# ML estimates

Compound	Symmetry	Functional	WF [eV]
intermetallic Ti2RuRe(0 0 1)	P4/nmm, tetragonal	ML-r2SCAN	3.53